# Properties predicted by machine learning for materials that may not exist

We ran ML-r2SCAN+rVV10 on two-layer TiSe (remark: this method failed a lab check) and found that its work of separation is 0.436 J/m². When Zn5CuO6 in P63cm, #185 is calculated with ML-HSE, the estimated band gap is 2.16 eV. We ran ML-r²SCAN on ZnRh2Mg2 (100) in P4/mbm, #127 and found that its surface energy is 1.42 J/m2. When Cu3AlCa2Li in R3m, #160 is calculated with ML-r²SCAN, the estimated band gap is 0.00 eV. When Nd2Ag5Si5S12O48 in P2/m, #10 is calculated with ML-HSE, the formation energy is -1.65 eV/atom. We ran ML-r2SCAN with HSE06's shift on amorphous Si71Ca17B12 oxynitride with 6% N (remark: a learned potential made the glass; this method failed a lab check) and found that its estimated Tauc gap is 6.45 eV. When Ta (110) deposited on SiTe2 (0001) is calculated with ML-r2SCAN+rVV10 (remark: this method failed a lab check), the work of separation is 2.85 J/m². We ran ML-r2SCAN and r2SCAN+rVV10 on La3LuO6 in P21/c and found that its electronic permittivity is 4.29. We ran ML-r2SCANh on BeAl2SiPb6O12 in Pm, #6 and found that its electronic permittivity is 4.42. We ran ML-GGA-PBEsol on PdNi2Co (001) in P4/mmm, #123 and found that its work function is 4.87 eV. When Ga–Ge–Te glass (23 at.% Ga, 15 at.% Ge and 62 at.% Te) is calculated with ML-r2SCAN+rVV10 (remark: a learned potential made the glass), the density is 5.34 g/cm³. We ran ML-r2SCAN+rVV10 on BeLi2I4 (101) in I-42m, #121 and found that its ionization energy is 6.60 eV. When Hg2Nb9Zr5As6N8 in P1, #1 is calculated with ML-GGA-PBEsol, the phonon-limited resistivity at 300 K is 58 μΩ cm. When AuCu6Ge2 (10-11) in P-62m, #189 is calculated with ML-r²SCAN, the work function is 4.61 eV. We ran ML-r2SCAN+rVV10 on niobium indium oxide glass (In/(Nb+In) = 0.06) (remark: a learned potential made the glass) and found that its density is 4.24 g/cm³. When the interface between TaGe2 and CdTe (110) is calculated with ML-r²SCAN, the interface energy is 1.28 J/m². We ran ML-r2SCAN+rVV10 on C6H4O4Br2·H2O (10-2) in P-1, #2 and found that its ionization energy is 6.24 eV. We ran an ML model of the study of a defect (r2SCAN, against HSE06's band edges) on a Si-on-O antisite (Si_O) in CdAg2SiOS3 in Cm, #8 (remark: further charges may be stable) and found that its defect's formation energy in mid-gap, under the growth that favours it is 5.02 eV. When the interface between ScZn and GaN (000-1) is calculated with ML-r2SCAN with HSE06 band edges (remark: this method failed a lab check), the electron barrier is 0.35 eV. We ran ML-r²SCAN on SnAu4Sr in F-43m, #216 and found that its phonon-limited resistivity at 300 K is 66 μΩ cm. We ran ML-r2SCAN+rVV10 on LaPZrOx glass (La:P:Zr = 51:37:12) (remark: a learned potential made the glass) and found that its density is 5.01 g/cm³. When PbSrBiOx glass (Pb:Sr:Bi = 50:36:14) is calculated with ML-r2SCAN+rVV10 (remark: a learned potential made the glass), the Young's modulus is 34.3 GPa. We ran ML-r2SCAN+rVV10 on MgB2 (10-11) deposited on AlTi4N3 (0001) (remark: this method failed a lab check) and found that its work of separation is 4.06 J/m². We ran ML-r2SCAN+rVV10 on the (001) surface plane of cadmium thioindate (CdIn2S4) in P-42m, #111 and found that its ionization energy is 6.05 eV. We ran ML-r2SCAN+rVV10 on ScLa2As2 in P4/mbm, #127 and found that its estimated band gap is 0.00 eV. When Si-Na-O-N glass (cation ratio Si:Na = 91:9, N/(N+O) = 0.6) is calculated with ML-r²SCAN (remark: a learned potential made the glass), the static dielectric constant is 7.08. When amorphous Mg39Y26La24Si11 oxide is calculated with ML-r²SCAN (remark: a learned potential made the glass), the formation energy is -3.29 eV/atom. We ran ML-r²SCAN on Te3Se4 in Fd-3m and found that its phonon-limited resistivity at 300 K is 102 μΩ cm. We ran ML-r2SCAN+rVV10 with HSE06 band edges on a S-on-Cu antisite (S_Cu) in CuTmBaS3 in Cmcm, #63 (in the growth that favours it most) (remark: further charges may be stable) and found that its formation energy with Fermi level in mid gap is 1.80 eV. We ran ML-r²SCAN on the (10-11) surface of HfN3La4 in P63/m and found that its adsorption energy of CO by r2SCAN is -2.98 eV. We ran ML-r2SCAN+rVV10 on InRbGeCl6 in P-1, #2 and found that its estimated band gap is 3.35 eV. We ran ML-r²SCAN on a-SiO2/(Ca,Ra)Ox/a-HfO2 (Ca:Ra = 50:50 in the interlayer) (remark: a learned potential made the glass; this method failed a lab check; the HfO2 is largely crystalline) and found that its threshold shift is -1.051 V.